Crystal & Symmetry & Method & Total IR intensity [km/mol] \\
\hline
rhombohedral TlRbO₂ & R-3m & ML-r2SCAN meta-GGA & 2249 \\